# Learned estimates of DFT results for known or invented materials (not calculations)

ML-DFT-r2SCAN run on interface between largely disordered La3Ru and a-HfO2 (remark: a learned potential made the glass) finished: work of separation with slabs frozen at the interface geometry = 3.50 J m-2
ML-DFT-r2SCAN run on ScMo on amorphous Al2O3 (remark: a learned potential made the glass) finished: work of separation with slabs frozen at the interface geometry = 3.68 J m-2
ML-DFT-r2SCAN run on Au3Bi on amorphous ZrO2 (remark: a learned potential made the glass) finished: work of separation with slabs frozen at the interface geometry = 0.45 J m-2
ML-DFT-r2SCAN run on interface between crystalline Zr3TaN4 and a-SiO2 (remark: a learned potential made the glass) finished: work of separation with slabs frozen at the interface geometry = 0.50 J m-2
ML-DFT-r2SCAN run on interface between crystalline Mo3TiN4 and a-Al2O3, interfacial oxygen 4.5 nm⁻² (remark: a learned potential made the glass) finished: work of separation with slabs frozen at the interface geometry = 3.23 J m-2
ML-DFT-r2SCAN run on interface between Cr3Ru and a-HfSiO4, interfacial oxygen 2 nm⁻² (remark: a learned potential made the glass) finished: work of separation with slabs frozen at the interface geometry = 1.59 J m-2
ML-DFT-r2SCAN run on interface between crystalline CoZr and a-SiO2 (remark: a learned potential made the glass) finished: work of separation with slabs frozen at the interface geometry = 2.56 J m-2
ML-DFT-r2SCAN run on HfSi on amorphous SiO2 (remark: a learned potential made the glass) finished: work of separation with slabs frozen at the interface geometry = 1.39 J m-2
ML-DFT-r2SCAN run on interface between largely disordered CdTl and a-ZrO2, interfacial oxygen 2 nm⁻² (remark: a learned potential made the glass) finished: work of separation with slabs frozen at the interface geometry = 1.87 J m-2
ML-DFT-r2SCAN run on interface between crystalline IrMo and a-HfO2 (remark: a learned potential made the glass) finished: work of separation with slabs frozen at the interface geometry = 2.79 J m-2
ML-DFT-r2SCAN run on interface between largely disordered CdZr and a-HfO2 (remark: a learned potential made the glass) finished: work of separation with slabs frozen at the interface geometry = 2.82 J m-2
ML-DFT-r2SCAN run on MoTi on amorphous Al2O3 (remark: a learned potential made the glass) finished: work of separation with slabs frozen at the interface geometry = 3.28 J m-2
ML-DFT-r2SCAN run on interface between crystalline Re3MnC4 and a-HfO2, interfacial oxygen 7 nm⁻² (remark: a learned potential made the glass) finished: work of separation with slabs frozen at the interface geometry = 2.51 J m-2
ML-DFT-r2SCAN run on interface between largely disordered SrZr and a-Al2O3 (remark: a learned potential made the glass) finished: work of separation with slabs frozen at the interface geometry = 3.38 J m-2
ML-DFT-r2SCAN run on interface between Mn3Ti and a-SiO2 (remark: a learned potential made the glass) finished: work of separation with slabs frozen at the interface geometry = 2.28 J m-2
ML-DFT-r2SCAN run on interface between largely disordered Y3Rh and a-HfSiO4 (remark: a learned potential made the glass) finished: work of separation with slabs frozen at the interface geometry = 3.38 J m-2
ML-DFT-r2SCAN run on interface between Pd3Y and a-ZrO2 (remark: a learned potential made the glass) finished: work of separation with slabs frozen at the interface geometry = 2.37 J m-2
ML-DFT-r2SCAN run on interface between Pt3In and a-Al2O3 (remark: a learned potential made the glass) finished: work of separation with slabs frozen at the interface geometry = 1.06 J m-2
ML-DFT-r2SCAN run on interface between largely disordered Ti and a-ZrO2, interfacial oxygen 4.5 nm⁻² (remark: a learned potential made the glass) finished: work of separation with slabs frozen at the interface geometry = 4.59 J m-2
ML-DFT-r2SCAN run on interface between crystalline Re and a-HfO2, interfacial oxygen 4.5 nm⁻² (remark: a learned potential made the glass) finished: work of separation with slabs frozen at the interface geometry = 2.01 J m-2
ML-DFT-r2SCAN run on interface between MoRh and a-Al2O3 (remark: a learned potential made the glass) finished: work of separation with slabs frozen at the interface geometry = 1.91 J m-2
ML-DFT-r2SCAN run on interface between crystalline AlAu and a-HfSiO4 (remark: a learned potential made the glass) finished: work of separation with slabs frozen at the interface geometry = 1.21 J m-2
ML-DFT-r2SCAN run on interface between Ru3Sr and a-ZrO2 (remark: a learned potential made the glass) finished: work of separation with slabs frozen at the interface geometry = 2.42 J m-2
ML-DFT-r2SCAN run on Mn3Cu on amorphous Al2O3 (remark: a learned potential made the glass) finished: work of separation with slabs frozen at the interface geometry = 1.40 J m-2
ML-DFT-r2SCAN run on interface between crystalline Mo3Ta and a-HfSiO4 (remark: a learned potential made the glass) finished: work of separation with slabs frozen at the interface geometry = 1.85 J m-2
ML-DFT-r2SCAN run on interface between crystalline MoMgC2 and a-HfO2 (remark: a learned potential made the glass) finished: work of separation with slabs frozen at the interface geometry = 2.64 J m-2
ML-DFT-r2SCAN run on interface between Mo3Ni and a-HfSiO4 (remark: a learned potential made the glass) finished: work of separation with slabs frozen at the interface geometry = 1.56 J m-2
ML-DFT-r2SCAN run on Ir3Mg on amorphous ZrO2 with 7 O/nm² between them (remark: a learned potential made the glass) finished: work of separation with slabs frozen at the interface geometry = 3.52 J m-2
ML-DFT-r2SCAN run on interface between crystalline Ta3MoN4 and a-HfO2 (remark: a learned potential made the glass) finished: work of separation with slabs frozen at the interface geometry = 1.33 J m-2
ML-DFT-r2SCAN run on interface between crystalline Ta3V and a-HfO2, interfacial oxygen 7 nm⁻² (remark: a learned potential made the glass) finished: work of separation with slabs frozen at the interface geometry = 2.70 J m-2
ML-DFT-r2SCAN run on interface between GaPt and a-HfO2 (remark: a learned potential made the glass) finished: work of separation with slabs frozen at the interface geometry = 1.25 J m-2
ML-DFT-r2SCAN run on CoPd on amorphous HfO2 (remark: a learned potential made the glass) finished: work of separation with slabs frozen at the interface geometry = 1.40 J m-2